Values estimated by a neural network

Sn3Ga2Mg4 (010) surface (P-1, No. 2) by ML-r2SCAN meta-GGA -> specific surface energy 0.52 J/m²
NbSe2(0001) (P63/mmc)/CuInS2(110) (I-42d), fit 2 by ML-r²SCAN+rVV10 (remark: this method failed a lab check) -> work of separation W_sep 0.36 J/m²
Nb3Ra2CsGeO12 (P4/mmm, No. 123) by ML-r2SCAN meta-GGA -> ε_inf 4.76
a-SiO2/a-HfO2 heterostructure with a ternary oxide interlayer of 75 cation% La and 25 cation% Hg by ML-r2SCAN meta-GGA (remark: a learned potential made the glass; this method failed a lab check; the HfO2 is largely crystalline) -> Vth change -0.783 V
P0.94La0.06O1.77N0.44 glass by ML-r²SCAN+rVV10 (remark: a learned potential made the glass) -> formation energy relative to the pure elements -2.12 eV per atom
Rb2NaVSe4 (I4/mmm) by ML-r²SCAN+rVV10 -> predicted bandgap 1.15 eV
amorphous Ba74Ca26 oxynitride with 30% N by ML-r²SCAN+rVV10 (remark: a learned potential made the glass) -> elastic modulus 35.4 GPa
SnSr4S5 (Cm, No. 8) by ML-G0W0 with spin-orbit coupling -> predicted bandgap 2.30 eV